Approximate values from a learned model for known or invented materials (not simulated directly).

Mo$_{7}$Ni$_{5}$O$_{26}$ in P2; ML-r²SCAN+U; logarithmic volume derivative of the magnetic moment 0.02
Ru$_{3}$Fe$_{3}$Nb$_{2}$ in R3m; ML-r²SCAN; logarithmic volume derivative of the magnetic moment 0.98
Sr2Mn3Sb2O2 in I4/mmm; ML-r²SCAN; logarithmic volume derivative of the magnetic moment 0.27
Rh$_{2}$IrNi$_{3}$Ga$_{2}$NbTi$_{2}$ in P-4m2; ML-r²SCAN; logarithmic volume derivative of the magnetic moment 2.82
BaRh$_{4}$FeMg$_{2}$ in P4/mmm; ML-r²SCAN; logarithmic volume derivative of the magnetic moment 0.39
NiAlScSrO$_{5}$ in P-1; ML-r²SCAN; logarithmic volume derivative of the magnetic moment 0.04
Ga$_{2}$IrGe in Cmcm; ML-r²SCAN; logarithmic volume derivative of the magnetic moment 1.24
BaMoSc3 in P4/mmm; ML-r²SCAN+U; logarithmic volume derivative of the magnetic moment 1.01
Eu$_{4}$Si$_{9}$As$_{3}$Pd$_{4}$ in Pmmm; ML-r²SCAN; logarithmic volume derivative of the magnetic moment 0.04
Ni$_{4}$Mg$_{7}$BaF$_{24}$ in Pc; ML-r²SCAN+U; logarithmic volume derivative of the magnetic moment -0.04
Bi$_{13}$Cr$_{4}$Si$_{4}$ in F-43m; ML-r²SCAN; logarithmic volume derivative of the magnetic moment 0.97
Rh$_{4}$Cu$_{3}$CdCl$_{12}$ in Im-3; ML-r²SCAN; logarithmic volume derivative of the magnetic moment 0.76
La3Co2In4 in P-6; ML-r²SCAN; logarithmic volume derivative of the magnetic moment 1.23
Mn4YV5 in C2/m; ML-r²SCAN; logarithmic volume derivative of the magnetic moment 1.57
CuFeAu$_{2}$ in P4/mmm; ML-r²SCAN; logarithmic volume derivative of the magnetic moment 0.39
VHfBaO$_{6}$ in P312; ML-r²SCAN; logarithmic volume derivative of the magnetic moment 0.21
Rh$_{7}$SnCo$_{14}$Ga$_{23}$Nb$_{21}$ in Cm; ML-r²SCAN; logarithmic volume derivative of the magnetic moment 4.20
Al$_{2}$CuTi$_{9}$ in P4/mmm; ML-r²SCAN; logarithmic volume derivative of the magnetic moment 5.97
Hf2Co4P3 in P-62m; ML-r²SCAN; logarithmic volume derivative of the magnetic moment 2.68
LaGd2Ni2Pd4C6 in P4/mbm; ML-r²SCAN; logarithmic volume derivative of the magnetic moment 0.05
NbNi6Au in P4/mmm; ML-r²SCAN; logarithmic volume derivative of the magnetic moment 3.12
Ce9Be8In3Co2 in Pm-3m; ML-r²SCAN; logarithmic volume derivative of the magnetic moment 3.01
Au$_{4}$Pd$_{5}$Ir$_{4}$Mn$_{3}$ in R3m; ML-r²SCAN; logarithmic volume derivative of the magnetic moment 0.46
MgMn$_{2}$P$_{2}$O$_{8}$ in P1; ML-r²SCAN+U; logarithmic volume derivative of the magnetic moment 0.05
FeV$_{6}$MgGeO$_{17}$ in Cmmm; ML-r²SCAN+U; logarithmic volume derivative of the magnetic moment 0.21
Co3Ge10Pt2 in I-4m2; ML-r²SCAN; logarithmic volume derivative of the magnetic moment 5.53
Rb$_{4}$Mn$_{3}$Si$_{3}$Ag$_{6}$Sn$_{2}$Te$_{19}$ in P2$_{1}$; ML-r²SCAN+rVV10; logarithmic volume derivative of the magnetic moment 0.10
LaInIr$_{2}$Mn$_{4}$ in P-4m2; ML-r²SCAN; logarithmic volume derivative of the magnetic moment 0.61
Pt$_{4}$Y$_{3}$Mn in C2/m; ML-r²SCAN; logarithmic volume derivative of the magnetic moment 0.34
Pd$_{2}$Mo$_{3}$Sc in P4/mmm; ML-r²SCAN; logarithmic volume derivative of the magnetic moment 5.09
Mo$_{2}$TiCa$_{3}$O$_{9}$ in C2; ML-r²SCAN+U; logarithmic volume derivative of the magnetic moment 0.42